Learned estimates of DFT results:

Formula	Theory	Remark	Work of adhesion W_ad for rigid separation [J/m2]
TaRu on top of amorphous SiO2	ML-DFT (r2SCAN)	a learned potential made the glass	1.7
Pd3Be on top of amorphous SiO2	ML-DFT (r2SCAN)	a learned potential made the glass	0.6
crystalline HfLu on top of amorphous ZrO2	ML-DFT (r2SCAN)	a learned potential made the glass	5.1
Cd3Ag on amorphous HfO2	ML-DFT (r2SCAN)	a learned potential made the glass	0.6